Estimated by a model fitted to DFT

| crystal | method | remark | work of separation [J/m²] |
|---|---|---|---|
| ThIr5 (11-21) on top of Nb3Se4 (10-10) | estimated r2SCAN+rVV10 | - | 2.31 |
| NdScO3 (100) on top of Bi2In4S9 (001) | estimated r2SCAN+rVV10 | - | 1.18 |
| Sc2C (0001) on top of AlF3 (0001) | estimated r2SCAN+rVV10 | this method failed a lab check: work of separation | 1.86 |
| Mg2Ge (110) on top of Mg2Si (110) | estimated r2SCAN+rVV10 | - | 2.04 |
| Au (111) on top of HfSi2 (021) | estimated r2SCAN+rVV10 | - | 2.37 |
| P-3m1 SrMg2Sb2(0001) on Fm-3m Na2S(111) | estimated r2SCAN+rVV10 | - | 1.04 |
| Pnma NiGe(101) on Pm-3m ScRh3(110) | estimated r2SCAN+rVV10 | - | 3.88 |
| MoC (10-10) on top of Nb2B3 (010) | estimated r2SCAN+rVV10 | - | 5.17 |
| Sb2TeSe2 (0001) on top of ZnTe (111)A | estimated r2SCAN+rVV10 | - | 0.3 |
| TiC (100) on top of MgI2 (0001) | estimated r2SCAN+rVV10 | this method failed a lab check: work of separation | 0.21 |
| NbB2 (10-11) on top of Nb2GaC (0001) | estimated r2SCAN+rVV10 | - | 4.63 |
| Pm-3m TbHg(110) on Pnma IrGe(001) | estimated r2SCAN+rVV10 | - | 2.84 |
| Ti3Se4 (10-10) on top of hexagonal Co (10-10) | estimated r2SCAN+rVV10 | - | 1.96 |
| P-31c Ti3O(0001) on P63/mmc Be(0001) | estimated r2SCAN+rVV10 | - | 4.14 |
| BeSiN2 (010) on top of Ca2Ge (100) | estimated r2SCAN+rVV10 | - | 1.78 |
| MgAg (100) on top of W2C (010) | estimated r2SCAN+rVV10 | - | 3.05 |
| LaH2 (110) on top of ScAl3 (111) | estimated r2SCAN+rVV10 | - | 1.24 |
| ZrW2 (110) on top of CaCN2 (01-12) | estimated r2SCAN+rVV10 | this method failed a lab check: work of separation | 1.62 |
| VNi3 (001) on top of YSe (100) | estimated r2SCAN+rVV10 | - | 2.19 |
| LiGa (111) on top of Ru (0001) | estimated r2SCAN+rVV10 | - | 2.64 |
| Fm-3m Pd(111) on P-1 Ca2V2O7(001) | estimated r2SCAN+rVV10 | this method failed a lab check: work of separation | 0.98 |
| Pm-3m NdZn(111) on P6/mmm TaB2(10-11) | estimated r2SCAN+rVV10 | - | 2.63 |
| V2AlC (0001) on top of HoTl (100) | estimated r2SCAN+rVV10 | - | 3.45 |
| cubic GaN (110) on top of ZnAl2O4 (110) | estimated r2SCAN+rVV10 | - | 1.89 |
| FePt (100) on top of SiO2 (001) (I-42d) | estimated r2SCAN+rVV10 | this method failed a lab check: work of separation | 2.04 |
| I4/mcm CuAl2(101) on I4/mmm Pt2Si(100) | estimated r2SCAN+rVV10 | - | 3.1 |
| B (10-11) on top of cubic C (100) | estimated r2SCAN+rVV10 | - | 6.41 |
| Ru (0001) bonded to rutile-type TiO2 (100) | estimated r2SCAN+rVV10 | this method failed a lab check: a work of adhesion's change between two substrates | 1.32 |
| Pd (100) on top of CuSe2 (001) | estimated r2SCAN+rVV10 | - | 2.64 |
| P-62m TaN(11-20) on I4/mmm Sr3Ti2O7(001) | estimated r2SCAN+rVV10 | this method failed a lab check: work of separation | 0.82 |
| Pm-3m HfRu(111) on R-3m Sr2NI(11-20) | estimated r2SCAN+rVV10 | this method failed a lab check: work of separation | 1.56 |
| Nb3Ge (100) on top of BaSiF6 (10-10) | estimated r2SCAN+rVV10 | this method failed a lab check: work of separation | 0.64 |